Estimated by a model fitted to DFT

hexagonal MgMoN₂(10-10)/cubic Cu₂O(111) stack by ML-r2SCAN+rVV10 => work of separation (WoS) 1.61 J m⁻²
W(110) coating on SrMoO₄(001) by ML-r2SCAN+rVV10 (remark: this method failed a lab check: a work of adhesion's change between two substrates) => interfacial cleavage energy 1.63 J m⁻²
cubic BeS(111)B/trigonal Pd₃P₂S₈(0001) stack by ML-r2SCAN+rVV10 => work of separation (WoS) 0.81 J m⁻²
orthorhombic Cu₂GeTe₃(121)/tetragonal Bi₂O₂Te(112) stack by ML-r2SCAN+rVV10 (remark: this method failed a lab check: work of separation) => work of separation (WoS) 0.59 J m⁻²
cubic Co(100)/orthorhombic Sb₂Se₃(100) stack by ML-r2SCAN+rVV10 (remark: this method failed a lab check: work of separation) => work of separation (WoS) 2.44 J m⁻²
cubic ZrRu(110)/orthorhombic Pd₃S(001) stack by ML-r2SCAN+rVV10 => work of separation (WoS) 3.3 J m⁻²
Pbam Ru5Si3(110) on I4/mcm BaTe2(112) by ML-r2SCAN+rVV10 (remark: this method failed a lab check: work of separation) => work of separation (WoS) 1.97 J m⁻²
orthorhombic Ti₂Se(110)/cubic Nb(110) stack by ML-r2SCAN+rVV10 => work of separation (WoS) 3.49 J m⁻²
cubic Mg₃NF₃(100)/tetragonal ZnAl₂Te₄(100) stack by ML-r2SCAN+rVV10 => work of separation (WoS) 0.23 J m⁻²
cubic HoRh(110)/orthorhombic CrB₄(100) stack by ML-r2SCAN+rVV10 => work of separation (WoS) 4.29 J m⁻²
cubic LaBi(100)/hexagonal BaNiO₃(10-10) stack by ML-r2SCAN+rVV10 (remark: this method failed a lab check: work of separation) => work of separation (WoS) 1.31 J m⁻²
orthorhombic Cu₃Sn(001)/cubic Fe(110) stack by ML-r2SCAN+rVV10 => work of separation (WoS) 3.12 J m⁻²